Machine-learning estimates, not calculations

| Crystal | Method | Remark | Work of separation [J/m^2] |
|---|---|---|---|
| R-3m Bi(01-12) on P-62m TaN(11-20) | ML-r²SCAN+rVV10 | - | 0.7 |
| tetragonal K2HgO2(001) with a rhombohedral Bi4Se3(0001) overlayer | ML-r²SCAN+rVV10 | this method failed a lab check: work of separation | 0.3 |
| cubic Nb3Te(110) with an orthorhombic VB(010) overlayer | ML-r²SCAN+rVV10 | - | 5.3 |
| tetragonal La2BiO2(103) with a rhombohedral Ti5Al2C3(0001) overlayer | ML-r²SCAN+rVV10 | - | 2.5 |